Estimates from a network trained on simulations for possibly hypothetical materials (not simulated directly).

compound & space group & method & remark & result \\
\hline
I4/mmm ZrH2(101) on Fd-3m ZnGa2O4(100) & - & ML-r2SCAN+rVV10 & this method failed a lab check & work of interfacial separation 2.3 J m-2 \\
Sr2PHO2 & #164 & ML-r2SCAN, with HSE06's ε∞ & - & static dielectric constant κ 11 \\